| crystal | theory | remark | work of separation [J/m²] |
|---|---|---|---|
| P42/mnm CoGa3(111) on F-43m BAs(110), fit 2 | ML-r2SCAN+rVV10 | this method failed a lab check | 1.7 |
| rhombohedral Al2O3(01-12)/cubic SrTiO3(100) | ML-r2SCAN+rVV10 | this method failed a lab check | 2.2 |
| cubic LuMg(110)/hexagonal Na3P(0001) | ML-r2SCAN+rVV10 | this method failed a lab check | 0.7 |
| orthorhombic perovskite BaTiO3(010)/cubic Bi4Si3O12(100) | ML-r2SCAN+rVV10 | this method failed a lab check | 1.2 |
| monoclinic Ni3Sn4(001)/trigonal TiS2(0001) | ML-r2SCAN+rVV10 | this method failed a lab check | 0.9 |
| cubic K2SiF6(111)/B1 LiF(100) | ML-r2SCAN+rVV10 | this method failed a lab check | 0.2 |
| orthorhombic TiSi(001)/B2 TbZn(110) | ML-r2SCAN+rVV10 | this method failed a lab check | 2.6 |
| tetragonal CuGaS2(110)/cubic AlAs(100) | ML-r2SCAN+rVV10 | this method failed a lab check | 1.0 |